Estimates from a network trained on simulations for known or invented materials:

Task: estimate the ML-r2SCAN+rVV10 result for LiCa2InBr6 (space group R3).
Answer: me* (∥ ab) 1.24 m0

Task: estimate the ML-r2SCAN+rVV10 with HSE06 band edges result for an AgGaTe₂(101) [I4̄2d]/Cu₂ZnSnS₄(100) [I4̄] junction.
Answer: conduction band lineup (film measured from the substrate) 0.18 eV

Task: estimate the ML-r2SCAN result for YMg₂Al₂ (space group Cmcm).
Answer: wavelength at the reflectance minimum 545 nm

Task: estimate the ML-r2SCAN result for CaGa2SnO6 (space group R3).
Answer: Eg (r2SCAN, no SOC) 3.08 eV

Q: What does ML-r2SCAN shifted to the HSE06 gap give for AgNiInMo3O12 (space group P-1)?
A: The refractive index at 589 nm is 2.17.

Task: estimate the ML-r2SCAN shifted to the HSE06 gap result for Sr₂MgIrO₆ (space group I4/m).
Answer: lowest photon energy with direct absorption coefficient α_dir ≥ 10 μm⁻¹ 2.26 eV

Task: estimate the ML-r2SCAN result for CaSnBiPd₈ (space group P4₂/mcm).
Answer: mean sound speed 2.37 km/s

Task: estimate the ML-r2SCAN result for BaRaMg₂Al₂Ga₂O₁₀ (space group P3̄m1) (at 300 K).
Answer: cutoff frequency for 90% of the phonon heat transport 316 cm^-1

Task: estimate the ML-r2SCAN+U result for Co₃Fe₄(AsO₄)₆ (space group P1̄).
Answer: electron effective mass for density of states calculations 13.5 m0

Task: estimate the ML-r2SCAN result for AuSiAs (space group C2).
Answer: effective g33 along the optimum direction 16 mV m/N

Task: estimate the ML-r2SCAN result for Y12Al7Cu6MoP3 (space group R-3m).
Answer: wavelength at the reflectance minimum 495 nm

Q: What does ML-HSE06+SOC give for the Al₀.₅Ga₀.₅As₀.₆₂₅Sb₀.₃₇₅/MgS₀.₃₁₂₅Se₀.₄₃₇₅Te₀.₂₅ interface on Zn₀.₂₅Cd₀.₇₅Se(001)?
A: The predicted Eg(first layer) is 1.24 eV.

Task: estimate the ML-r2SCAN result for Mg2GaCr3S8 (space group R-3m) (at 300 K).
Answer: thermal diffusivity of the lattice 5.7 mm²/s

Task: estimate the ML-r2SCAN result for Zr₆AsS₂ (space group Pnnm).
Answer: (ρλ)_max (worst transport axis) 41.7 ×10⁻¹⁶ Ω m²

Q: What does ML-r2SCAN+rVV10 give for VTa4Se10 (space group R3m)?
A: The E_coh (SOC) is 5.09 eV atom⁻¹.

Task: estimate the ML-r2SCAN result for Ba₄P₂Te (space group I4̄2d).
Answer: Fröhlich coupling constant α for electrons 1.57

Task: estimate the ML-r2SCAN result for Y₂Co₅Si₄ (space group Fmmm).
Answer: maximum spin moment within an atomic sphere 0.83 μB

Q: What does ML-r2SCAN+rVV10 give for amorphous Hf7Si93 (remark: a learned potential made the glass)?
A: The average number of nearest neighbors per atom is 6.1.

Q: What does ML-r2SCAN shifted to the HSE06 gap give for GdZnAsO (space group P4/nmm)?
A: The refractive index perpendicular to the c axis at 589 nm is 3.47.

Task: estimate the ML-r2SCAN+rVV10 shifted to the HSE06 gap result for HoAsSe4 (space group P-1).
Answer: lowest photon energy with direct absorption coefficient α_dir ≥ 1 μm⁻¹ 1.86 eV

Task: estimate the ML-r2SCAN result for CaIrGa (space group P3̄m1).
Answer: ωp,max 4.88 eV

Q: What does ML-r2SCAN+U give for Cu₂VO₃(PO₄) (space group Cm)?
A: The Js is 0.003 T.

Task: estimate the ML-r2SCAN result for Mg4AlRu3 (space group P4/mmm).
Answer: stiffness coefficient c66 71.6 GPa

Q: What does ML-r2SCAN with HSE06 band edges give for a ZrRu₂/AlN(0001) Schottky contact (remark: this method failed a lab check)?
A: The p-type barrier height is 2.82 eV.